Na2Mg3Fe5O10 (P-1) / ML-r²SCAN+U+rVV10 shifted to the HSE06 gap / ν_d: 12.3
LaSn4Al4 (I4/m) / ML-r²SCAN / plasmonic FOM (−Re ε/Im ε) at 633 nm: 0.22
Ba4SrScPb6 (Pm) / ML-r²SCAN / percentage of solar radiation absorbed by an opaque slab: 51.5 %
Ti4VNi3 (P4/mmm) / ML-r²SCAN / stiffness matrix element C12: 130 GPa
ScAg3Bi2Te3S3 (P21/m) / ML-r²SCAN+SOC / CB spin-splitting coefficient α: 0.0000 eV Å
Zr6Pd5Cu (P-1) / ML-r²SCAN / percentage of solar radiation absorbed by an opaque slab: 38.8 %
LiV5O8 (F-43m) / ML-r²SCAN+U shifted to the HSE06 gap / ideal PCE at 0.5 μm absorber thickness (direct transitions only): 21.3 %
NiPuH6 (R-3) / ML-r²SCAN+U / VB1–VB2 splitting in the spin channel of the VBM: 0.063 eV